# Estimates from a network trained on simulations for real and hypothetical materials (not first-principles results)

We ran ML-r²SCAN+rVV10 with HSE06 band edges on TiAl(101)/MgTiO₃(101̄4) (ilmenite structure) and found that its Schottky barrier Φ_n is 0.8 eV.
We ran ML-r²SCAN+rVV10 with HSE06 band edges on In(101)/BeAl₂O₄(100) (olivine structure) and found that its Schottky barrier Φ_n is 4.5 eV.
We ran ML-r²SCAN+rVV10 with HSE06 band edges on TiN(001) on BaSO4(001) (baryte structure) and found that its Schottky barrier Φ_n is 2.4 eV.
When Al₃Sc(111)/ThO₂(110) (fluorite structure) is calculated with ML-r²SCAN+rVV10 with HSE06 band edges, the Schottky barrier Φ_n is 2.3 eV.
When Co(0001) on Sr-ended SrZrO3(010) (orthorhombic perovskite structure) is calculated with ML-r²SCAN+rVV10 with HSE06 band edges, the Schottky barrier Φ_n is 1.8 eV.
When Pb(001)/ZnGa₂O₄(001) (spinel structure) is calculated with ML-r²SCAN+rVV10 with HSE06 band edges, the Schottky barrier Φ_n is 0.7 eV.
We ran ML-r²SCAN+rVV10 with HSE06 band edges on Ni(111)/Cu₂O(111) (cuprite structure) and found that its Schottky barrier Φ_n is 1.0 eV.
When CuAu(101) on BaO(001) (rock salt structure) is calculated with ML-r²SCAN+rVV10 with HSE06 band edges, the Schottky barrier Φ_n is 2.0 eV.
When CuPd(110) on ZrSiO4(101) (zircon structure) is calculated with ML-r²SCAN+rVV10 with HSE06 band edges, the Schottky barrier Φ_n is 3.4 eV.
We ran ML-r²SCAN+rVV10 with HSE06 band edges on La(001)/Nb₂O₅(111) (B-type pentoxide structure) and found that its Schottky barrier Φ_n is 0.3 eV.
We ran ML-r²SCAN+rVV10 with HSE06 band edges on Ru(0001)/BeAl₂O₄(101) (olivine structure) and found that its Schottky barrier Φ_n is 4.7 eV.
We ran ML-r²SCAN+rVV10 with HSE06 band edges on Re(0001) on MgTiO3(10−14) (ilmenite structure) and found that its Schottky barrier Φ_n is 1.1 eV.
When Ga(010)/Zr-ended CaZrO₃(010) (orthorhombic perovskite structure) is calculated with ML-r²SCAN+rVV10 with HSE06 band edges, the Schottky barrier Φ_n is 2.0 eV.
When Rh(111)/C(110) (diamond structure) is calculated with ML-r²SCAN+rVV10 with HSE06 band edges, the Schottky barrier Φ_n is 4.2 eV.
We ran ML-r²SCAN+rVV10 with HSE06 band edges on Nb(110) on C(111) (diamond structure) and found that its Schottky barrier Φ_n is 4.0 eV.
We ran ML-r²SCAN+rVV10 with HSE06 band edges on Au(001)/SnO₂(110) (rutile structure) and found that its Schottky barrier Φ_n is 0.0 eV.
We ran ML-r²SCAN+rVV10 with HSE06 band edges on Ru(0001)/MgCO₃(101̄4) (calcite structure) and found that its Schottky barrier Φ_n is 2.7 eV.
We ran ML-r²SCAN+rVV10 with HSE06 band edges on Pd(111)/LaPO₄(001) (monazite structure) and found that its Schottky barrier Φ_n is 4.0 eV.
When Co(0001)/CaO(001) (rock salt structure) is calculated with ML-r²SCAN+rVV10 with HSE06 band edges, the Schottky barrier Φ_n is 2.6 eV.
When TiN(001)/LaGaO₃(120) (orthorhombic perovskite structure) is calculated with ML-r²SCAN+rVV10 with HSE06 band edges, the Schottky barrier Φ_n is 1.4 eV.
We ran ML-r²SCAN+rVV10 with HSE06 band edges on NiAl(110)/Al₂O₃(112̄0) (corundum structure) and found that its Schottky barrier Φ_n is 3.2 eV.
We ran ML-r²SCAN+rVV10 with HSE06 band edges on Ti(0001)/MgTiO₃(101̄4) (ilmenite structure) and found that its Schottky barrier Φ_n is 0.8 eV.
When Ta(110)/YVO₄(100) (zircon structure) is calculated with ML-r²SCAN+rVV10 with HSE06 band edges, the Schottky barrier Φ_n is 0.4 eV.
When CuPd(110)/BeO(101̄0) (wurtzite structure) is calculated with ML-r²SCAN+rVV10 with HSE06 band edges, the Schottky barrier Φ_n is 5.6 eV.
When Tl(0001)/SrO(110) (rock salt structure) is calculated with ML-r²SCAN+rVV10 with HSE06 band edges, the Schottky barrier Φ_n is 1.6 eV.
When Pt(001)/LaGaO₃(120) (orthorhombic perovskite structure) is calculated with ML-r²SCAN+rVV10 with HSE06 band edges, the Schottky barrier Φ_n is 3.1 eV.
When CuAu(101) on MgF2(110) (rutile structure) is calculated with ML-r²SCAN+rVV10 with HSE06 band edges, the Schottky barrier Φ_n is 3.2 eV.
We ran ML-r²SCAN+rVV10 with HSE06 band edges on Re(0001)/Na₂O(110) (antifluorite structure) and found that its Schottky barrier Φ_n is 0.4 eV.
When Ni(111) on CaZrO3(001) (orthorhombic perovskite structure) is calculated with ML-r²SCAN+rVV10 with HSE06 band edges, the Schottky barrier Φ_n is 1.9 eV.
We ran ML-r²SCAN+rVV10 with HSE06 band edges on Pt(001)/C(110) (diamond structure) and found that its Schottky barrier Φ_n is 4.0 eV.
When Li(110)/Sr-ended SrHfO₃(101) (orthorhombic perovskite structure) is calculated with ML-r²SCAN+rVV10 with HSE06 band edges, the Schottky barrier Φ_n is 1.5 eV.
When Ti(0001)/InTaO₄(010) (wolframite structure) is calculated with ML-r²SCAN+rVV10 with HSE06 band edges, the Schottky barrier Φ_n is 1.1 eV.